Estimated by a model fitted to DFT

| Formula | Space group | Case | Functional | Remark | Result |
|---|---|---|---|---|---|
| 3C-SiC | No. 216 | substitutional oxygen on the carbon site paired with substitutional germanium on the carbon site | ML-HSE | shallow levels aren't counted | (+1/+2) level's depth below the conduction band minimum 0.5 eV |
| theta-Al2O3 | C2/m | P on O's site next to S on O's site | ML-HSE | - | E$_{b}$ for (P$_{\mathrm{O}}$–S$_{\mathrm{O}}$)$^{+3}$ formed from P$_{\mathrm{O}}^{+3}$ + S$_{\mathrm{O}}^{0}$ (positive = bound) 1.62 eV |
| HfO2 | Pca21 | Si on O's site next to Sr on Hf's site | surrogate HSE | - | E$_{b}$ for (Si$_{\mathrm{O}}$–Sr$_{\mathrm{Hf}}$)$^{-2}$ formed from Si$_{\mathrm{O}}^{0}$ + Sr$_{\mathrm{Hf}}^{-2}$ (positive = bound) 0.61 eV |